Machine-learning estimates, not calculations

compound; theory; remark; work of separation [J/m²]
Ni₂B(110) on top of Zr₂Si(101); ML-estimated r²SCAN+rVV10; -; 4.5
KNdTe₂(0001) on top of LiO(101̄2); ML-estimated r²SCAN+rVV10; -; 0.8
LiPd(101̄1) on top of ScRh₃(111); ML-estimated r²SCAN+rVV10; -; 3
CaZrO₃(010) on top of cubic PbTiO₃(110); ML-estimated r²SCAN+rVV10; -; 1.7
P21/m TaSe3(001) on C2/m CuAl(11-2); ML-estimated r²SCAN+rVV10; -; 1.2
Ni₃C(101̄4) on top of hexagonal Co(0001); ML-estimated r²SCAN+rVV10; -; 4.3
P42/mnm CoGa3(001) on P3m1 CuScS2(11-20); ML-estimated r²SCAN+rVV10; this method failed a lab check: work of separation; 1.7
V(110) on LaGaO3(120) (orthorhombic perovskite structure); ML-estimated r²SCAN+rVV10; this method failed a lab check: a work of adhesion's change between two substrates; 2.8